Output of a DFT surrogate for known or invented materials (not simulated directly):

In2TeSe2 (R3m) by ML-r²SCAN+rVV10 and r²SCAN → maximum effective transverse piezoelectric coefficient e31,f 0.277 C/m2
Al13Ga3As9P4N3 (Pmm2) by ML-r²SCAN+rVV10 and r²SCAN → maximum effective transverse piezoelectric coefficient e31,f 0.183 C/m2
SnMgAs2 (I-42d) by ML-DFT-r2SCAN → maximum effective transverse piezoelectric coefficient e31,f 0.076 C/m2
BaSnSe2O6 (Pmn21) by ML-r²SCAN and HSE06 → maximum effective transverse piezoelectric coefficient e31,f 0.54 C/m2